Learned estimates of DFT results (not calculations):

[ML-r2SCAN+rVV10] GaCs3Se3 [P21/c]: formation enthalpy = -1.31 eV per atom
[ML-r2SCAN+rVV10 with HSE06 band edges] orthorhombic Ag2BaSnS4(010) covered by cubic SrF2(111): valence band step from Ag2BaSnS4 to SrF2 = -4.76 eV
[ML-r²SCAN] non-crystalline Zr-Mo-N-Co (18 at.% Mo, 8 at.% N and 4 at.% Co, balance Zr) (remark: a learned potential made the glass; the modulus is about 15% above a fully relaxed glass's): elastic modulus = 87 GPa
[an ML model of a dielectric-dependent hybrid with spin–orbit coupling] β-Al1.5In0.5O3/β-Al0.25In0.5Ga1.25O3 on a (010) β-Ga2O3 substrate (remark: this method failed a lab check): valence band step from β-Al0.25In0.5Ga1.25O3 to β-Al1.5In0.5O3 = -0.37 eV